Neural-network predictions for known or invented materials (not calculations):

According to ML-DFT-PBEsol, Pt2PdEu [Cmcm] has a bulk modulus of 153 GPa. According to ML-DFT-r2SCAN, IrTaSi(10-10) [P63cm] has a work function of 4.65 eV. At the ML-DFT-r2SCAN level, AlHO [P-43m] shows a mean lattice thermal conductivity with one isotope of each element at 300 K by the Boltzmann equation in r2SCAN of 36 W/(m K). At the ML-r2SCAN+rVV10 level, MnCs4O4 [P42/nmc] shows a hole mass of 7.3 m_e.